Estimates for ideal, clean interfaces

crystal & method & remark & result \\
\hline
fcc Au(100) on cubic SrO(100) & surrogate r²SCAN+rVV10 & this method failed a lab check: work of separation & work per unit area to separate the interface into two free surfaces 0.9 J/m² \\
hexagonal Ta₂AlC(0001) on tetragonal CuInS₂(101) & surrogate r²SCAN+rVV10 & this method failed a lab check: work of separation & work per unit area to separate the interface into two free surfaces 3.36 J/m² \\
tetragonal Fe₂B(001) on CsCl-type TmTl(100) & surrogate r²SCAN+rVV10 & - & work per unit area to separate the interface into two free surfaces 4.15 J/m² \\
FeB-type ZrGe(010) on rock-salt TbN(100) & surrogate r²SCAN+rVV10 & this method failed a lab check: work of separation & work per unit area to separate the interface into two free surfaces 1.92 J/m² \\
cubic Fe(100) on hexagonal Ru(101̄0) & surrogate r²SCAN+rVV10 & - & work per unit area to separate the interface into two free surfaces 4.79 J/m² \\
fcc Al(100) on TiSi₂(010) (Cmcm) & surrogate r²SCAN+rVV10 & - & work per unit area to separate the interface into two free surfaces 2.88 J/m² \\
tetragonal PbTiO₃(100) on PuBr3-type DyCl₃(001) & surrogate r²SCAN+rVV10 & - & work per unit area to separate the interface into two free surfaces 0.32 J/m² \\
Ag(111)/PbF₂(111) (fluorite structure) stack & surrogate r²SCAN+rVV10 & this method failed a lab check: a work of adhesion's change between two substrates & reversible work per unit area to separate the interface into two free surfaces 0.57 J/m² \\